Estimates for ideal, clean interfaces

1. monoclinic ditellurium pentoxide (001) on top of cubic strontium titanate (100): estimated r2SCAN+rVV10 W_sep 0.64 J m-2
2. CaF2-type nickel disilicide (111) on top of WC-type zirconium monotelluride (11-20): estimated r2SCAN+rVV10 W_sep 1.91 J m-2
3. I4/mcm BaTe2(100) on I4/mmm Ba4As2O(110): estimated r2SCAN+rVV10 W_sep 0.85 J m-2
4. Pnma Ni3B(001) on P-3m1 CaCd2P2(10-11): estimated r2SCAN+rVV10 (remark: this method failed a lab check: work of separation) W_sep 2.4 J m-2
5. A15 Nb₃Au(111) on top of wurtzite-stannite Cu₂MgSiS₄(010): estimated r2SCAN+rVV10 (remark: this method failed a lab check: work of separation) W_sep 1.89 J m-2
6. body-centered cubic molybdenum(110) on top of rhombohedral bismuth ferrite (11-20): estimated r2SCAN+rVV10 (remark: this method failed a lab check: work of separation) W_sep 3.17 J m-2
7. bct indium(101) on top of tetragonal Mo₅Ge₃(110): estimated r2SCAN+rVV10 W_sep 2.23 J m-2
8. calcium ferrite-type strontium indate (001) on top of CaFe2O4-type strontium yttrium oxide (001): estimated r2SCAN+rVV10 W_sep 2.51 J m-2
9. tetragonal SrGa₄(101) on top of cubic YZn(110): estimated r2SCAN+rVV10 W_sep 2.38 J m-2
10. tetragonal Hf₃Si₂(100) on top of face-centered cubic lead(110): estimated r2SCAN+rVV10 W_sep 2.17 J m-2
11. tetragonal molybdenum monoboride (001) on top of tetragonal titanium diantimonide (101): estimated r2SCAN+rVV10 W_sep 2.45 J m-2
12. orthorhombic lanthanum rhodate (110) on top of ε-GaSe(0001): estimated r2SCAN+rVV10 W_sep 0.48 J m-2
13. 3C-Ag(110) on top of cubic LaPb₃(100): estimated r2SCAN+rVV10 W_sep 1.59 J m-2
14. orthorhombic chromium monoboride (010) on top of WC-type zirconium monotelluride (11-20): estimated r2SCAN+rVV10 W_sep 2.66 J m-2
15. Pm-3m SrHg(100) on I4/mcm CuAl2(101): estimated r2SCAN+rVV10 W_sep 1.81 J m-2
16. Ta-ended tungsten carbide-type tantalum nitride (0001)/scandium(0001) interface: estimated r2SCAN+rVV10 (remark: this method has passed no lab check, and failed one on pairs that react) W_sep 4.17 J m-2